Estimates from a network trained on simulations for known or invented materials (not calculations)

We ran ML-r2SCAN+rVV10 on the (0001) facet of potassium iron telluride K4FeTe3 (#187) and found that its ionization potential (IP) is 2.18 eV.
When the (100) facet of NaEuPS4 (#11) is calculated with ML-r2SCAN+rVV10, the ionization potential (IP) is 3.35 eV.
We ran ML-r2SCAN+rVV10 on the (010) facet of ZnTeO4 (#13) and found that its ionization potential (IP) is 7.93 eV.
When the (20-21) facet of lithium zirconium nitride LiZr2N3 (#164) is calculated with ML-r²SCAN, the ionization potential (IP) is 4.55 eV.
When the (221) facet of calcium lutetium oxide Ca5Lu2O8 (#12) is calculated with ML-r²SCAN, the ionization potential (IP) is 4.33 eV.
We ran ML-r²SCAN on the (110) facet of Ca3AsP (#221) and found that its ionization potential (IP) is 2.37 eV.
When the (100) facet of Al3PS3 (#62) is calculated with ML-r2SCAN+D4, the ionization potential (IP) is 6.20 eV.
When the (100) facet of Ga2Te3 (gallium(III) telluride) (#36) is calculated with ML-r²SCAN, the ionization potential (IP) is 5.26 eV.